Surrogate-model predictions

Formula  Symmetry  Case  Theory  Remark  Result
alpha-quartz SiO2  P3221  N on O's site next to interstitial Fe  surrogate HSE06  -  binding energy (positive if they attract) (between neutral defects) 2.68 eV
3C-SiC  F-43m  Cu_i diffusion, neutral  ML-estimated r²SCAN  -  migration barrier 1.28 eV
MgO  -  In on the Mg site neighboring Al on the Mg site (InMg–AlMg)  estimated HSE06  shallow levels aren't counted  transition level below conduction band (+2/+1) 0.91 eV
zinc-blende ZnS  F-43m  P on S's site next to Zr on Zn's site  ML-HSE06  -  binding energy (positive if they attract) (P_S(-1) + Zr_Zn(+1) → P_S–Zr_Zn(0)) 0.84 eV
bixbyite In2O3  Ia-3  native In interstitial neighboring Ti on the In site (In_i–Ti_In)  ML-HSE06  shallow levels aren't counted  transition level above valence band (+4/+2) 2.07 eV
monoclinic ZrO2  P2_1/c  vacancy-mediated B diffusion on the Zr sublattice, -5 charge state  estimated HSE06  -  migration barrier 2.55 eV
AlN  -  native N interstitial neighboring Na on the Al site (N_i–Na_Al)  ML-estimated HSE06  -  binding energy (positive if they attract) (Na_Al(0) + N_i(+2) → Na_Al–N_i(+2)) 2.62 eV
α-Al2O3  R-3c  Li on Al's site next to a vacancy of Al  ML-estimated HSE06  -  binding energy (positive if they attract) (between neutral defects) 1.45 eV
HfZrO4  Pc  C on O's site next to S on O's site, an ordered alloy  ML-estimated HSE06  shallow levels aren't counted  transition level above valence band (+8/+6) 1.16 eV
monoclinic HfO2  P21/c  F on O's site next to interstitial Cu  surrogate HSE06  shallow levels aren't counted  transition level above valence band (+3/+2) 2.07 eV
β-Si3N4  P6_3/m  Hf on the Si site neighboring Ga on the Si site (HfSi–GaSi)  estimated HSE06  -  binding energy (positive if they attract) (Ga_Si(-1) + Hf_Si(-1) → Ga_Si–Hf_Si(-2)) -0.56 eV
rutile SnO2  -  vanadium interstitial defect neighboring Si on the O site  surrogate HSE06  shallow levels aren't counted  transition level above valence band (+2/+1) 2.15 eV
diamond cubic Si  Fd-3m  Ge on Si's site next to interstitial Mn  ML-estimated HSE06  shallow levels aren't counted  transition level below conduction band (+1/0) 0.14 eV
rhombohedral AlLaO3  R-3c  vanadium interstitial defect neighboring antisite La on the O sublattice  ML-predicted HSE06  -  binding energy (positive if they attract) (La_O(+1) + vanadium_i(+1) → La_O–vanadium_i(+2)) 1.19 eV
α-quartz GeO2  P3_121  Hf on the Ge site neighboring As on the Ge site (HfGe–AsGe)  ML-predicted HSE06  -  binding energy (positive if they attract) (As_Ge(-1) + Hf_Ge(0) → As_Ge–Hf_Ge(-1)) 0.76 eV
zinc-blende GaAs  F-43m  Al on Ga's site next to Sc on Ga's site  estimated HSE06  -  binding energy (positive if they attract) (Fermi level at mid-gap) -0.01 eV
GaN  -  Sn on the Ga site neighboring Li on the Ga site (SnGa–LiGa)  surrogate HSE06  -  binding energy (positive if they attract) (Li_Ga(-1) + Sn_Ga(+1) → Li_Ga–Sn_Ga(0)) 0.63 eV
wurtzite BeO  P6_3mc  C on the Be site neighboring C on the Be site (CBe–CBe)  ML-predicted HSE06  -  binding energy (positive if they attract) (C_Be(-2) + C_Be(-2) → C_Be–C_Be(-4)) 3 eV
zircon-type HfSiO4  I4_1/amd  Ru_i diffusion, +4 charge state  ML-estimated r²SCAN  -  migration barrier 1.43 eV